Estimates, from a fitted model

the Li-Al-Co compound LiAl2Co (Fm-3m, no. 225) | ML-estimated in-plane lattice constant | 6.46 ångströms